Estimated by a model fitted to DFT

Im-3m V(100) on Pnnm OsAs2(010) by ML-estimated r²SCAN+rVV10 (remark: this method failed a lab check: work of separation) -> work per unit area to separate the interface into two free surfaces 3.9 J/m²
α-Pt2Si(101) grown on orthorhombic PtSi(101) by ML-estimated r²SCAN+rVV10 -> work per unit area to separate the interface into two free surfaces 2.6 J/m²